{"formula": "amorphous Co96Ni4", "xc": "ML-r²SCAN", "remark": "a learned potential made the glass", "formation energy per atom (E_form) [eV atom⁻¹]": 0.10}
{"formula": "LiGa2HgO4", "sg": "No. 33", "xc": "ML-r²SCAN", "total (electronic + ionic) dielectric constant": 10.6}
{"formula": "amorphous Fe91Ta9 oxynitride with 50% N", "xc": "ML-r²SCAN with HSE06's shift", "remark": "a learned potential made the glass; this method failed a lab check", "predicted Tauc gap [eV]": 2.88}
{"formula": "RbBMgCdSeS3", "sg": "No. 160", "xc": "ML-r²SCAN+rVV10", "modulus of elasticity in shear [GPa]": 12.7}
{"formula": "ScTi4NbO12", "sg": "No. 18", "xc": "ML-HSE", "formation energy from the elements [eV atom⁻¹]": -3.20}
{"formula": "PtSn2/AlGaSb2 (001)", "xc": "ML-r²SCAN", "γ_int [J m-2]": 0.47}
{"formula": "CuInAlTe4", "sg": "No. 4", "xc": "ML-r²SCAN+rVV10", "B_0 [GPa]": 31.5}
{"formula": "ScTi4N6", "sg": "No. 63", "xc": "ML-HSE", "predicted E_g [eV]": 0.00}